Neural-network predictions for possibly hypothetical materials.

When the (10-2) surface plane of GeCN3H6I3 in #14 is calculated with an ML model of the study of adsorption in HSE06+D4 (starting from r2SCAN+rVV10's structures), the E_ads(S) from HSE06+D4 is 0.54 eV.